Crystal & Symmetry & System & Theory & Ionization potential [eV] \\
\hline
NaAu(IO$_3$)$_4$ (1 0 0) & P1 & from the bulk band edges & ML-HSE06 & 8.55 \\
X1 phase yttrium monosilicate (0 1 0) & - & from the bulk band edges & ML-HSE06 & 7.79 \\
CsAlS$_2$ (0001) & R$\bar{3}$m & from the bulk band edges & ML-r²SCAN+rVV10 & 2.36 \\
Na2Li2Ge2Cl3F9 & P312 & (0001) surface, from the bulk band edges & ML-r²SCAN+rVV10 & 8.53 \\
NbGeSbO$_6$ (1 1 0) & P4$_2$nm & from the bulk band edges & ML-HSE06 & 6.75 \\
AgBiS2 & C2/c & (001) surface, from the bulk band edges & ML-HSE06 & 5.41 \\
CaAg(OH)$_4$·H$_2$O (1 0 0) & P2/c & from the bulk band edges & ML-HSE06 & 5.70 \\
Rb3MnF7 & P4/mbm & (110) surface, from the bulk band edges & ML-HSE06 & 7.29 \\